Estimates, from a fitted model

# ML-estimated electrical resistivity [μΩ cm]; ML-estimated Debye temperature θ_D [K]; ML-estimated energy of formation [eV/atom]
Cd0.03Hg0.97Te = 91 139 -0.17
Tb0.94Nd0.06Os2Si2 = 45.6 324 -0.70
Ge4Y3Ni4 = 85 363 -0.78
Sr0.25Y0.75Si = 64 406 -0.80
TbHg5 = 43.3 138 -0.32
EuTm = 88 132 -0.05
Ti0.02Zr0.98B2 = 8.9 934 -1.1
V3.48Ge0.52 = 112 495 -0.22
Ce2.7InSi0.3C0.934N0.025 = 163 233 -0.59
TbAgAl3 = 22.6 370 -0.44
LaTaAsCd = 128 228 -0.67
Re0.26W0.74O3 (Pm-3m) = 81 402 -2.0
ScH1.8816F0.0384 = 22.6 691 -0.74
Ti2InC0.96Se0.04 = 22.5 519 -0.74
H2Os2O7 = 120 364 -1.0
TbTe2Pt5 = 105 175 -0.64
Er2Sb = 118 227 -1.0
Ti3Te4 = 418 234 -0.8
DyTc4Ni2P8 = 271 474 -0.68
SrAg2.9Ge1.1 = 43.2 207 -0.31
NiAs0.06Sb2.94 = 45.4 247 -0.17
YAsS = 161 366 -1.7
LaAg0.66Au0.34Sb2 = 42.1 243 -0.8
NdPd2As2 = 43.5 259 -0.9
TmCo2B2N (I4/mmm) = 57 473 -0.8